# Surrogate-model predictions for possibly hypothetical materials (not calculations)

When RuNiSrSi₂ (I4̄m2, tetragonal) is calculated with ML-DFT (r2SCAN), the predicted band gap E_g is 0.00 eV. When a neutral N vacancy defect (Va_N) in VTi₃C₃N (R3m, rhombohedral) (N-rich) is calculated with ML-DFT-PBEsol, the E_f is 2.28 eV. We ran ML-DFT (r2SCAN) on Pb₂HfMg₃O₉ (P3̄m1, trigonal) (at 300 K) and found that its lattice thermal conductivity without isotope scattering is 5.7 W/(m·K). When a neutral Ba vacancy defect (Vac_Ba) in barium titanate (P4mm, tetragonal) (Ba-rich) is calculated with ML-DFT (r2SCAN), the E_f is 9.30 eV. When a stack with Be oxide between amorphous SiO₂ and amorphous HfO₂ is calculated with ML-DFT (r2SCAN) (remark: a learned potential made the glass; this method failed a lab check; the HfO2 is largely crystalline), the threshold voltage shift is 0.054 V. We ran ML-r2SCAN+rVV10 on the TiO₂ (101) (rutile type)/Cu₃Au (111) interface (remark: this method failed a lab check) and found that its work of separation W_sep is 0.91 J/m². When Ho₅GeO₈ (F4̄3m, cubic) is calculated with ML-DFT (r2SCAN), the formation energy per atom is -3.41 eV atom⁻¹. When cubic ErAs (100) on a monoclinic MgWO₄ (010) substrate is calculated with ML-r2SCAN+rVV10 with HSE06 band edges (remark: this method failed a lab check; 4f levels left out), the n-SBH is 0.42 eV. We ran ML-DFT (r2SCAN) on Ba3In2Ge3 (I-42d) and found that its G is 22.7 GPa. When bismuth niobate (I4₁/a, tetragonal) is calculated with ML-DFT (r2SCAN), the m_h* is 1.25 m0. We ran ML-vdW-DF-cx on Os₅Mo₂Th₃ (P6̄m2, hexagonal) and found that its predicted band gap E_g is 0.00 eV. We ran ML-r2SCAN+rVV10 on amorphous zirconium silicon oxynitride (Zr₀.₈₁Si₀.₁₉O₀.₅₄₅N₀.₉₇) (remark: a learned potential made the glass) and found that its mass density (ρ) is 5.21 g cm⁻³. When ordered Ti₃Sn₀.₇₅Ge₀.₂₅O₈ (C2, monoclinic) is calculated with ML-HSEsol, the predicted band gap E_g is 3.90 eV. When a substitutional Mn impurity at the vanadium site (Mn_V) in bismuth vanadate (Pbcn, orthorhombic) (in the growth that favours it most) is calculated with ML-r2SCAN with HSE06 band edges (remark: further charges may be stable), the ΔH_f (E_F = E_VBM + E_g/2) is 0.83 eV. When Zr3Cu4Si2 on Si(111), with segregated Sb is calculated with ML-r2SCAN with HSE06 band edges (remark: this method failed a lab check), the n-SBH is 0.25 eV. When the (100) facet of nickel tungstate (Pnna, orthorhombic) (from the bulk band edges) is calculated with ML-DFT (r2SCAN), the IP is 7.59 eV. When Pr₄N₃Br (P6₃/mmc, hexagonal) is calculated with ML-vdW-DF-cx, the formation energy per atom is -1.47 eV atom⁻¹. We ran ML-DFT (r2SCAN) on Ca2SiO4 (P-42m) and found that its predicted band gap E_g is 4.24 eV. When the cubic CuAu₃ (100)/tetragonal AcOCl (001) interface is calculated with ML-r2SCAN+rVV10 (remark: this method failed a lab check), the work of separation W_sep is 0.58 J/m². When the IrGa/GaSb (100) contact is calculated with ML-r2SCAN with HSE06 band edges (remark: this method failed a lab check), the n-SBH is 0.35 eV. When the single-layer WSSe (Se side down)/In (001) interface is calculated with ML-r2SCAN+rVV10, the work of separation without relaxation is 0.38 J/m². We ran ML-r2SCAN+rVV10 on amorphous Zn₀.₅₈Ge₀.₄₂O₁.₄₂ (remark: a learned potential made the glass) and found that its mass density (ρ) is 4.99 g cm⁻³. When AlAuPd₃ (P2₁3, cubic) is calculated with ML-DFT (r2SCAN), the predicted band gap E_g is 0.00 eV. When a neutral Ag vacancy defect (Vac_Ag) in Ru₂AgSc (Fm3̄m, cubic) (Ag-rich) is calculated with ML-DFT (r2SCAN), the E_f is 0.68 eV.